Learned estimates of DFT results (not first-principles results):

When a (010) slab of cesium palladium oxide (Cs2PdO3) (#64) is calculated with ML-r2SCAN+rVV10, the surface energy γ is 0.3 J/m2.